ML-r2SCAN+U and HSE06 gives monoclinic MnRa2Te2O7 (C2/c) a Δn of 0.113.

ML-DFT-r2SCAN predicts that orthorhombic Cu3Zn2VTi8 (C222) has a B/G of 2.48.